{"compound": "Ga2 Se4 Te1", "space_group": "No. 87", "method": "ML-r2SCAN+rVV10", "remark": "without LO-TO splitting", "highest optical phonon frequency at Γ [1/cm]": 285}